Estimates, from a fitted model

Columns: ML-estimated formation enthalpy [eV per atom]; ML-estimated bulk modulus [gigapascals]; ML-estimated highest optical phonon frequency [cm⁻¹]; ML-estimated volume per atom [Å³ per atom]
ZrO3 -2.9 141 970 11.6
Pnma KPt6 -0.08 178 220 17.5
Pbcn Mo2C0.9N0.1 -0.13 317 740 12.2
Sb2.89As1.11 -0.03 42.1 180 28
Co6Pb5 0.17 94 230 17.5
GeH4N2O -0.56 24.1 2800 9.9
Zr0.82Sc0.18O1.9091 -3.8 182 780 11.6
NiO2 -0.77 75 650 9.8
Rb2Gd3Fe2Cl17 -2.1 21.7 330 27
Ti2Ni3 -0.39 161 300 12.9
Mn2W 0.00 231 340 12.8
Sn2Pd3 -0.63 131 220 17.5
LaCuSBa -1.3 46.9 230 29
SiCl3 -1.3 7.1 600 29
SbH5 0.27 5.2 2300 15.3
Ag0.7Lu0.3 -0.27 88 160 20